compound	space group	system	functional	remark	result
V2Ga5/F-terminated diamond (100) Schottky junction	-	-	ML-r²SCAN	-	interfacial energy per unit area (γ_int) -2.65 J/m²
Hf (hafnium)	Pm-3n	dilute S dopant	ML-r²SCAN	-	heat of solution ΔH_sol from the pure element -0.83 eV
P-3m1 PtS2(0001) on F-43m GaAs(110), fit 2	-	-	ML-r2SCAN+rVV10 with HSE06 band edges	-	barrier height for holes going from the film to the substrate -0.52 eV
Ir (iridium)	Fm-3m	dilute Cu dopant	ML-r²SCAN	-	heat of solution ΔH_sol from the pure element 0.48 eV
Ba3TcSn2F18	C2/m	-	ML-r²SCAN	-	me* 21.2 m_e
a-SiO2-CaO-Al2O3 (27.5 mol% CaO and 9.9 mol% Al2O3, balance SiO2)	-	-	ML-r²SCAN	a learned potential made the glass	estimated electronic gap counting tail states 4.47 eV
ordered In2Te1.5Se1.5	Imm2	-	ML-r2SCAN+U	without LO-TO splitting	top zone-centre optical mode 226 cm⁻¹
PbZr0.25Ge0.75O3/SrSnO3 on SrTiO3(001)	-	-	an ML model of a dielectric-dependent hybrid with spin–orbit coupling	this method failed a lab check	barrier height for electrons going from the first layer to the second layer 0.10 eV
CdCa2P2(130) surface	Cmc21	-	ML-r²SCAN	-	valence band maximum below the vacuum level 3.64 eV
tetragonal barium trisulfide (100) contacted by C49 zirconium disilicide (010), coincidence cell 3	-	-	ML-r2SCAN+rVV10 with HSE06 band edges	this method failed a lab check	Ec − EF at the interface 1.22 eV
BiAgSr	P63mc	-	ML-GW (G0W0@HSE06)	-	estimated VBM–CBM gap 0.24 eV
palladium (100) contact to ML molybdenum diselenide	-	-	ML-r2SCAN+rVV10	-	unrelaxed interfacial cleavage energy 1.46 J/m²
Ag3PTe2S2	Pmn21	-	ML-r²SCAN	without LO-TO splitting	top zone-centre optical mode 462 cm⁻¹
Ra3As2O8	P-3m1	-	ML-r²SCAN	-	electronic dielectric constant 3.17
Fe4Ti14Ba3O34	I4/m	-	ML-r2SCAN+U and HSE06	-	static εr 37.1
amorphous Fe75Hf15Ti10 oxide	-	-	ML-r2SCAN+rVV10	a learned potential made the glass	ρ 5.99 g/cc
potassium niobate–strontium germanate heterointerface (substrate: SrGeO3(001))	-	-	an ML model of a dielectric-dependent hybrid with spin–orbit coupling	this method failed a lab check	barrier height for electrons going from the first layer to the second layer -0.51 eV
AlCoZn2La	R3m	-	ML-r²SCAN	-	shear modulus G 35.8 GPa
Al0.125Ga0.875Sb/Hg0.375Zn0.625Se0.625Te0.375 on In0.25Ga0.75As(001)	-	-	ML-HSE06 with spin–orbit coupling	this method failed a lab check	barrier height for electrons going from the first layer to the second layer -0.67 eV
amorphous Ta0.8Si0.2O2.4 on InGaAs2	-	-	ML-r2SCAN with hybrid band edges	a learned potential made the glass; this method failed a lab check	conduction-edge offset (insulator relative to the semiconductor) 2.12 eV
a-Hf0.81B0.19O0.32N1.06	-	-	ML-r2SCAN+rVV10	a learned potential made the glass	ρ 9.30 g/cc
erbium dihydride/InGaAs2 (001) Schottky junction	-	-	ML-r2SCAN with HSE06 band edges	this method failed a lab check; 4f levels left out	Ec − EF at the interface -0.35 eV
NiCuInNbTa2	C222	-	ML-r²SCAN	-	ħω_p 2.83 eV
Sr7La4Ga4HgTe20	P-1	-	ML-r2SCAN+rVV10	-	effective hole mass 1.10 m_e
InxGa1−xP (x = 0.5)–ZnxMg1−xSe (x = 0.5625) heterointerface (substrate: GaAs(001))	-	-	ML-HSE06 with spin–orbit coupling	this method failed a lab check	barrier height for holes going from the first layer to the second layer 0.75 eV
InMg14Po(101) surface	P4/mmm	-	ML-RPBE	-	DFT-RPBE OH adsorption energy -1.53 eV
HfGa3/CdZnTe2 (001) Schottky junction	-	-	ML-r²SCAN	-	interfacial energy per unit area (γ_int) 0.77 J/m²
rhombohedral cadmium chloride (0001) with a cubic erbium antimonide (100) overlayer, coincidence cell 2	-	-	ML-r2SCAN+rVV10	this method failed a lab check	interface separation energy 0.25 J/m²
β-Al1.25In0.25Ga0.5O3–β-(AlxGa1−x)2O3 (x = 0.125) heterointerface (substrate: β-Al0.25Ga1.75O3(−201))	-	-	an ML model of a dielectric-dependent hybrid with spin–orbit coupling	this method failed a lab check	barrier height for electrons going from the first layer to the second layer -0.59 eV
Zn3Ta6KNO17	P2	-	ML-HSE06	-	estimated VBM–CBM gap 4.15 eV
PbCu2O3	P2/m	-	ML-PBEsol+U	-	electronic dielectric constant 7.77
MgS3(001) surface	P-421m	from the bulk band edges	ML-r2SCAN+rVV10	-	valence band maximum below the vacuum level 6.17 eV